Formula; Symmetry; Case; Functional; Remark; Result
amorphous Sb36Te38Se26; -; -; ML-HSE06; a learned potential made the glass; predicted E_g excluding tail states 1.37 eV
Ag2ZnSiS4 (1-10) surface; P1; -; ML-r2SCAN; -; surface energy σ 0.35 J m⁻²
SrHf2Mg4Al2Te12; P-1; at 300 K; ML-r²SCAN+rVV10; -; isotopically pure κ_ph 0.70 W/m·K
In0.1875Al0.5Ga0.3125Sb–In0.9375Ga0.0625As0.3125P0.6875 heterointerface on InP(001); -; -; ML-HSE06 + spin-orbit coupling; this method failed a lab check; E_c(In0.9375Ga0.0625As0.3125P0.6875) - E_c(In0.1875Al0.5Ga0.3125Sb) -0.72 eV
melt-quenched amorphous silicon yttrium titanium oxide (Y/(Si+Y+Ti) = 0.26, Ti/(Si+Y+Ti) = 0.08); -; -; an ML model of a learned potential; -; mass per unit volume 3.04 g/cm3
CaTiAl2RhW2 (111) surface; F-43m; -; ML-r2SCAN; -; surface energy σ 1.52 J m⁻²
Cu(111)/monolayer HfSe2; -; -; ML-r²SCAN+rVV10; -; work of adhesion W_adh for rigid separation 0.88 J m⁻²
HoAl7O12 (holmium aluminum oxide); R-3; (0001)-oriented surface; ML-r2SCAN; -; surface energy σ 1.65 J m⁻²
AlGeO2N (021) surface; Cc; from the bulk band edges; ML-HSE06; -; IP 8.24 eV
melt-quenched amorphous tin aluminum zinc oxide (Al/(Sn+Al+Zn) = 0.28, Zn/(Sn+Al+Zn) = 0.2); -; -; ML-r2SCAN; a learned potential made the glass; ε(0) 13.1
La5Si3/In2AsP(110) contact; -; -; ML-r2SCAN; -; γ_int -1.52 J m⁻²
melt-quenched amorphous aluminum silicon tantalum oxide (Si/(Al+Si+Ta) = 0.19, Ta/(Al+Si+Ta) = 0.11); -; -; ML-r2SCAN; a learned potential made the glass; E_form -3.05 eV atom⁻¹
Ir(110)/monolayer HfS2; -; -; ML-r²SCAN+rVV10 with HSE06 band edges; this method failed a lab check; barrier height Φ_Bn 0.60 eV
K0.5Ag0.5Ta0.75Nb0.25O3–Pb0.5Sr0.5SnO3 heterointerface on Sr0.5Pb0.5SnO3(001); -; -; an ML model of a dielectric-dependent hybrid + spin-orbit coupling; this method failed a lab check; E_v(K0.5Ag0.5Ta0.75Nb0.25O3) - E_v(Sr0.5Pb0.5SnO3) -0.23 eV
melt-quenched amorphous Ge–Si–As–Te (28 at.% Ge, 14 at.% Si, 9 at.% As and 49 at.% Te); -; -; ML-HSE06; a learned potential made the glass; predicted E_g excluding tail states 1.40 eV
CaAt2; P-3m1; -; ML-r²SCAN+rVV10; -; m_h* 0.84 m_0
La4Ti3SnO14 (lanthanum titanium tin oxide); R-3m; -; ML-r2SCAN; -; bulk modulus 180 GPa
YNCo2; P2/m; -; ML-r2SCAN; -; bulk modulus 139 GPa
melt-quenched amorphous Si–Te–Se–S (11 at.% Si, 10 at.% Te, 21 at.% Se and 58 at.% S); -; -; ML-HSE06; a learned potential made the glass; predicted E_g excluding tail states 2.44 eV
BaMg2P2 (barium magnesium phosphide); P-3m1; substitutional Eu impurity at the Ba site; ML-HSE06; further charges may be stable; donor level (+/0) above E_v 0.39 eV
Ba0.5Ca0.5Zr0.25Sn0.75O3/PbZr0.5Ti0.5O3 on KSbO3(001); -; -; an ML model of a dielectric-dependent hybrid + spin-orbit coupling; this method failed a lab check; E_v(Ba0.5Ca0.5Zr0.25Sn0.75O3) - E_v(PbZr0.5Ti0.5O3) -1.67 eV
Tl2ScInBr6 (thallium scandium indium bromide); P-43n; -; ML-r²SCAN+rVV10; -; ΔH_f -1.28 eV atom⁻¹
Sr2Dy6HfSnO15; Pmc21; -; ML-r2SCAN; 4f levels left out; predicted VBM–CBM gap 3.75 eV
RbThTaInCuS7; R3m; -; ML-HSE06; -; predicted VBM–CBM gap 1.22 eV
Sb(0001)/monolayer GeSe; -; -; ML-r²SCAN+rVV10; -; work of adhesion W_adh for rigid separation 0.36 J m⁻²
Na5PdO2S; P4/mmm; -; ML-r²SCAN+rVV10; -; shear modulus G 24.1 GPa
melt-quenched amorphous Ge–Sb–Te–S (10 at.% Ge, 17 at.% Sb, 9 at.% Te and 64 at.% S); -; -; ML-r2SCAN; a learned potential made the glass; ε(0) 12.9
La3Pd5 intermetallic; Cmcm; -; ML-r2SCAN; -; ρ(300 K) 59 uOhm cm
NaMg3(HPO4)2(PO4); C2/c; -; ML-r2SCAN; -; electron band mass 0.49 m_0
Sr4SnBi intermetallic; Amm2; -; ML-r²SCAN+rVV10; -; shear modulus G 18.6 GPa
Ra3GdSc4B3O15; R-3m; Cl on O's site; ML-HSE06; further charges may be stable; donor level (+/0) above E_v 4.75 eV
Ag3Sn/AlGaN2(000-1) contact; -; -; ML-r2SCAN; -; γ_int 1.79 J m⁻²